Surrogate-model predictions

At the surrogate HSE06 level, Li replacing a Ga atom next to Sn at a Ga site in wurtzite GaN (P63mc) (remark: shallow levels aren't counted) shows a location of ε(+1/0) above the valence band edge of 0.22 eV.

At the ML-estimated HSE06 level, Na at a site normally held by Si as a nearest neighbour of Sb substituting for C in 4H-SiC (remark: shallow levels aren't counted) shows a thermodynamic charge transition level (-1/-2) from the valence band of 1.97 eV.

According to estimated HSE06, an extra, interstitial copper atom beside a chromium interstitial in monoclinic HfO2 has a charge-conserving binding energy for Cr_i(+4) + Cu_i(+2) → Cr_i–Cu_i(+6) of -1.33 eV.

At the ML-predicted HSE06 level, beryllium on the aluminum site next to carbon in place of one aluminum atom in α-Al2O3 (remark: shallow levels aren't counted) shows a ε(-4/-5) − E_V of 7.71 eV.

According to ML-estimated HSE06, the Al_Ga-F_i complex in β-Ga2O3 has an association energy for Al_Ga(0) + F_i(-1) → Al_Ga–F_i(-1) of 0.14 eV.

At the ML-HSE06 level, C substituting for In and Sn at a site normally held by In side by side in bixbyite In2O3 (Ia-3) (remark: shallow levels aren't counted) shows a location of ε(+3/+2) above the valence band edge of 0.15 eV.

According to ML-HSE06, As occupying one O site as a nearest neighbour of Lu occupying one Ge site in rutile GeO2 (remark: shallow levels aren't counted) has a +4/+2 thermodynamic level (from VBM) of 1.28 eV.

At the ML-predicted HSE06 level, Ru on C's site next to S on C's site in diamond shows an energy lowering upon pairing, Ru_C(-1) + S_C(-1) → Ru_C–S_C(-2) of 3.44 eV.

At the surrogate r2SCAN level, Ge in interstitial configuration, q = +2 in zinc-blende ZnTe shows a diffusion barrier of 0.86 eV.

According to surrogate r2SCAN, Ge_int carrying total charge 0 in ZrSiO4 (zircon-type) has a hopping barrier for long-range diffusion of 0.41 eV.

According to surrogate r2SCAN, Ag migration by the vacancy mechanism in TaC (Fm-3m) (rock-salt, on C's site, paired with a vacancy of C) has a migration barrier of 4.04 eV.

According to surrogate HSE06, Sc substituting for Mg immediately neighbouring an extra H atom between lattice sites in MgO (Fm-3m) has a pair binding energy at total charge +2 of -0.45 eV.

At the ML-estimated HSE06 level, a single Ga atom replacing N paired with one Al atom in place of a host Si atom at nearest-neighbour distance in β-Si3N4 shows an association energy for Al_Si(-1) + Ga_N(-1) → Al_Si–Ga_N(-2) of -0.85 eV.

According to estimated HSE06, the As_Ge-O_Ge pair in diamond-cubic Ge (Fd-3m) has an energy lowering upon pairing, As_Ge(+1) + O_Ge(-2) → As_Ge–O_Ge(-1) of 1.42 eV.

At the ML-estimated HSE06 level, F on S's site next to Y on Zn's site in zinc-blende ZnS (remark: shallow levels aren't counted) shows a thermodynamic +2/0 level above the valence band of 2.05 eV.

At the ML-estimated HSE06 level, the C_B-Cl_N complex in h-BN (P63/mmc) shows a charge-conserving binding energy for C_B(+1) + Cl_N(+1) → C_B–Cl_N(+2) of 0.35 eV.

At the ML-HSE06 level, Ga on Hf's site next to interstitial Na in Hf0.5Zr0.5O2 in hafnia's polar orthorhombic form, with Hf and Zr in alternate (001) planes shows a pair binding energy at total charge -2 of 1.22 eV.

At the ML-estimated HSE06 level, the 1NN complex of one Al atom in place of a host Si atom with the As_O substitutional defect in α-quartz SiO2 shows a neutral complex dissociation energy of 3.03 eV.

At the ML-estimated HSE06 level, the Fe_La-Y_La pair in hexagonal La2O3 shows a binding energy (positive if they attract) (between neutral defects) of 0.09 eV.

According to ML-predicted HSE06, substitutional La on the Ga site as a nearest neighbour of the Li_Ga substitutional defect in zinc-blende GaAs has a charge-neutral pair binding energy of 0.41 eV.

At the ML-predicted HSE06 level, K on Zn's site next to interstitial F in InGaZnO4 (P2/m) (an ordered alloy) (remark: shallow levels aren't counted) shows a +2/+1 level below the conduction band minimum of 2.97 eV.

At the estimated HSE06 level, the Ga_Si-Cl_i pair in diamond cubic Si (Fd-3m) shows a fixed-charge binding energy for Ga_Si(-1) + Cl_i(+1) → Ga_Si–Cl_i(0) of 0.76 eV.

According to ML-HSE06, substitutional Li on the Ce site paired with Al substituting for Ce at nearest-neighbour distance in fluorite CeO2 has a binding energy, neutral complex from neutral partners of 1.28 eV.

At the ML-HSE06 level, a C atom occupying a Ca site next to an O atom occupying a F site in fluorite CaF2 shows a neutral complex dissociation energy of 2.57 eV.